Calculated results with some random noise added

compound	symmetry	case	theory	remark	result
θ-alumina	-	vacancy–Ga complex (VAl–GaAl)	approximate HSE06	-	transition level above valence band (-1/-2) 1.7 eV
HfO2	Pca21	Ta on Hf's site next to Zr on Hf's site	approximate HSE06	-	transition level above valence band (0/-1) 4.99 eV
ordered Hf₀.₅Zr₀.₅O₂	Pc	N–Ga complex (NO–GaHf), modeled as an ordered alloy	approximate HSE06	Ga_Hf–N_O(-4) can rearrange into a lower defect; some electrons of Ga_Hf–N_O(-4) may be the host's own; the host may rearrange around Ga_Hf–N_O(-4)	transition level above valence band (-2/-4) 5.75 eV
α-quartz silica	-	Cu–C complex (Cuᵢ–C_O)	approximate HSE06	-	transition level above valence band (+1/0) 2.96 eV